## Pu<sub>5</sub>Rb<sub>2</sub>Te<sub>2</sub> in R32, (0001) face
ML-RPBE results
adsorption energy of Cl by RPBE: -2.28 eV

## AsFSr<sub>2</sub> in C2/m
ML-r2SCAN meta-GGA results
estimated band gap: 1.50 eV

## glassy Si<sub>30.1</sub>La<sub>4.1</sub>Ti<sub>1.9</sub>Ta<sub>1.5</sub>O<sub>39.3</sub>N<sub>23.1</sub>
ML-r2SCAN meta-GGA results
remark: a learned potential made the glass
formation energy: -2.25 eV/atom

## B<sub>3</sub>H<sub>3</sub>O<sub>6</sub> in Pnma, O vacancy defect
ML-r²SCAN with HSE06 band edges results
remark: further charges may be stable
transition level above valence band (+1/0): 3.47 eV

## Er<sub>2</sub>PS<sub>8</sub>Sb in R3m
ML-HSE06 hybrid DFT results
remark: 4f levels left out
estimated band gap: 1.68 eV

## ordered Cs<sub>0.5</sub>K<sub>0.5</sub>InSb<sub>4</sub> in C2
ML-r²SCAN+rVV10 results
shear modulus: 10.0 GPa

## Be<sub>3</sub>CdSe<sub>4</sub> in P-43m, at T = 300 K
ML-r2SCAN meta-GGA results
isotopically pure lattice thermal conductivity: 14.5 W/(m K)

## In<sub>0.1875</sub>Al<sub>0.125</sub>Ga<sub>0.6875</sub>As–In<sub>0.25</sub>Al<sub>0.5625</sub>Ga<sub>0.1875</sub>As<sub>0.625</sub>Sb<sub>0.375</sub> heterointerface on a (110) GaAs substrate
ML-HSE06+SOC results
remark: this method failed a lab check
electron barrier from the first layer into the second: 0.09 eV

## Ni<sub>6</sub>Rh<sub>2</sub>Ti in C2/m
ML-r2SCAN meta-GGA results
plasma frequency: 3.76 eV

## Cl<sub>6</sub>NaTlU in P-31c
ML-r²SCAN+U+rVV10 results
electron effective mass: 31 electron masses

## CaTi10ZnGe2O24 in P-421m
ML-r²SCAN+U results
bulk modulus: 111 GPa

## HfMg<sub>6</sub>Sn in P4/mmm
ML-r2SCAN meta-GGA results
shear modulus: 33.1 GPa

## Au<sub>8</sub>Ca<sub>3</sub>Fe<sub>9</sub>Sn<sub>3</sub>Y<sub>9</sub> in P-3m1, (0001) face
ML-DFT (PBEsol) results
surface energy: 0.85 J/m²

## As<sub>3</sub>BeGa<sub>3</sub>S in Pmn2<sub>1</sub>
ML-HSEsol results
formation energy: -0.54 eV per atom

## Ag<sub>3</sub>Co<sub>5</sub>La<sub>2</sub> in P-1
ML-r2SCAN meta-GGA results
phonon-limited resistivity at 300 K: 60 μΩ cm

## double-layer CrPS<sub>4</sub>
ML-r²SCAN+rVV10 results
remark: this method failed a lab check
work of separation: 0.254 J/m²

## glassy Si<sub>26.2</sub>Al<sub>11.2</sub>O<sub>48.7</sub>N<sub>13.7</sub>
ML-r²SCAN+rVV10 results
remark: a learned potential made the glass
density: 2.65 g/cm³

## PtPb3Si in P42/mnm, (100) surface
ML-r²SCAN+rVV10 results
work function: 4.01 eV

## P-4m2 InGaSb2(001) [zincblende (100)] on P42/mnm TiO2(100)
ML-r²SCAN+rVV10 results
remark: this method failed a lab check
work of separation: 0.44 J/m²

## Br<sub>8</sub>Mn<sub>3</sub>Sr in R-3m
ML-r²SCAN+U+rVV10 results
hole mass: 2.56 m_e

## magnesium thioindate in C2/m
ML-r²SCAN+rVV10 results
bulk modulus: 49.5 GPa

## SrAg<sub>5</sub> (0001)/LaRh<sub>3</sub> (100) (Pm-3m)
ML-r²SCAN+rVV10 results
remark: this method failed a lab check
work of separation: 3.03 J/m²

## amorphous Sb62Se25Ag13
ML-r²SCAN+rVV10 results
remark: a learned potential made the glass
density: 6.30 g/cm³

## melt-quenched amorphous FeTaB (atomic ratio Fe:Ta:B = 75:4:21)
ML-r2SCAN meta-GGA results
remark: a learned potential made the glass
formation energy: 0.03 eV/atom

## BaC<sub>4</sub>Mg<sub>3</sub>O<sub>12</sub> in R32, Mg–Ba antisite pair, charge: 0
ML-r2SCAN meta-GGA results
energy to exchange two nearby atoms: 2.18 eV

## silver aluminum oxide in C2/m
ML-r2SCAN meta-GGA results
hole mass: 1.44 m_e

## glassy FeSiC (atomic ratio Fe:Si:C = 40:49:11, ρ = 2.250 g/cm³)
ML-r²SCAN+rVV10 results
remark: a learned potential made the glass
formation energy: 0.24 eV/atom

## amorphous Y<sub>0.7</sub>Ti<sub>0.3</sub>O<sub>1.2</sub>N<sub>0.3</sub>–1L-WS<sub>2</sub> interface
ML-r²SCAN with hybrid band edges results
remark: a learned potential made the glass; this method failed a lab check
electron barrier: 2.40 eV

## AsEuHO<sub>4</sub> in P2/c, (11-1) face
ML-r2SCAN meta-GGA results
work function: 3.78 eV

## amorphous Ge32Ga41Te27
ML-r2SCAN meta-GGA results
remark: a learned potential made the glass
static dielectric constant: 19.7

## Al3In3Ga2O12 in R3
ML-r2SCAN meta-GGA results
mean linear thermal expansion at 300 K: 6.4 ppm/K

## AgBi<sub>5</sub>Ca<sub>2</sub>In<sub>2</sub> in Pm
ML-r²SCAN+rVV10 results
plasma frequency: 3.69 eV